Surrogate-model predictions

Calculations on a complex of the copper interstitial and the nickel interstitial in baddeleyite-type HfO2 with ML-predicted HSE (remark: shallow levels aren't counted) yield a (1−/1+) charge transition level above the VBM of 4.72 eV.